Estimated by a model fitted to DFT

- YMg(110)/ZrIr3(100): ML-estimated r2SCAN+rVV10 ideal work of separation 4.5 J m-2
- WSi2(110)/Ag(111) interface: ML-estimated r2SCAN+rVV10 (remark: this method has passed no lab check, and failed one on pairs that react) ideal work of separation 2.28 J m-2
- Nb5Se4(110)/YbPd(110): ML-estimated r2SCAN+rVV10 ideal work of separation 1.44 J m-2
- LaZn5(11-21)/MgV2O6(001): ML-estimated r2SCAN+rVV10 (remark: this method failed a lab check: work of separation) ideal work of separation 1.31 J m-2
- SrO(100)/PtP2(100): ML-estimated r2SCAN+rVV10 ideal work of separation 0.64 J m-2
- Ti(10-11)/LaZn(111): ML-estimated r2SCAN+rVV10 ideal work of separation 2.67 J m-2
- Pm-3m NiAl(110) on Fm-3m Ac(111): ML-estimated r2SCAN+rVV10 ideal work of separation 2.3 J m-2
- WB(001)/IrO2(100): ML-estimated r2SCAN+rVV10 ideal work of separation 3.13 J m-2
- R-3m MgCN2(01-12) on I-42d MgGeAs2(100): ML-estimated r2SCAN+rVV10 ideal work of separation 0.5 J m-2
- SmSF(001)/WS2(0001): ML-estimated r2SCAN+rVV10 ideal work of separation 0.25 J m-2
- P63/mmc BaAgSb(0001) on P-3m1 BaMg2Bi2(0001): ML-estimated r2SCAN+rVV10 ideal work of separation 0.97 J m-2
- P6/mmm ZrB2(0001) on I-42d CuInSe2(110): ML-estimated r2SCAN+rVV10 (remark: this method failed a lab check: work of separation) ideal work of separation 2.71 J m-2